Estimated by a model fitted to DFT

I41/amd YSi2(001) on Pm-3m ZrIr3(100); ML-predicted r2SCAN+rVV10; work of separation 6.81 J/m^2
Cmcm ScSi(010) on F-43m InP(111)B; ML-predicted r2SCAN+rVV10 (remark: this method failed a lab check: work of separation); work of separation 1.83 J/m^2
ScB₁₂(100) (Fm-3m)/Ti₅Si₃(10-10) (P6₃/mcm) junction; ML-predicted r2SCAN+rVV10; work of separation 4.93 J/m^2
Pm-3m CoGa(110) on Fd-3m LaRu2(100); ML-predicted r2SCAN+rVV10; work of separation 3.06 J/m^2